formula, space group, case, method, remark, result
Ni3In9V4O24, "R3, No. 146", -, ML-r2SCAN+U, -, bulk modulus 179 GPa
amorphous B55N45 at 2.487 g/cm³, -, -, ML-r2SCAN+rVV10, a learned potential made the glass, formation energy -0.80 eV/atom
Mg2Ge2P5IrPb, Pmn21, at 300 K, ML-r2SCAN meta-GGA, -, isotopically pure lattice thermal conductivity 5.8 W/(m K)
UPaLiO6, "C2/c, No. 15", carriers: holes, "ML-HSE06 with spin-orbit coupling where it matters, averaged at 300 K, over all directions", -, mean hole mass in HSE06 2.27 mₑ
SiB4N4O10, "Fmm2, No. 42", -, ML-r2SCAN+rVV10, -, shear modulus 19.6 GPa
Sc3Ag3Sb4, C2/m, "(20-1) surface, from the bulk band edges", ML-r2SCAN meta-GGA, -, ionization potential 4.38 eV
MgCdSn2Sb4, I-4, Sb vacancy, ML-r2SCAN+rVV10 with HSE06 band edges, further charges may be stable, transition level above valence band (0/-1) 0.19 eV
Co5Ni, Cmmm, -, ML-r2SCAN meta-GGA, -, shear modulus 97 GPa
Ni2Cu4Zr3Ge3As3P2, "P4/nmm, No. 129", -, ML-r2SCAN meta-GGA, -, formation energy -0.59 eV/atom
amorphous Mg12Se88, -, -, ML-r2SCAN+rVV10, a learned potential made the glass, Young's modulus 15.3 GPa
bilayer NbRuSe4, -, -, ML-r2SCAN+rVV10, this method failed a lab check, work of separation 0.371 J/m²
Hf2Dy4In2C, Immm, -, ML-r2SCAN meta-GGA, -, plasma frequency 2.36 eV
Mg6Cu5AgAu9, P4mm, (001) surface, ML-r2SCAN meta-GGA, -, adsorption energy of O by r2SCAN 1.42 eV
1L-GaS/IrTe2 interface, -, -, ML-r2SCAN+rVV10 with HSE06 band edges, this method failed a lab check, electron barrier 1.30 eV
film of amorphous Zn0.6Hf0.4O1.4 on GaN, -, -, ML-r2SCAN with hybrid band edges, a learned potential made the glass; this method failed a lab check, electron barrier 0.65 eV
Pd3Ta2S8(110), "Pbam, No. 55", -, ML-r2SCAN meta-GGA, -, ionization potential 5.73 eV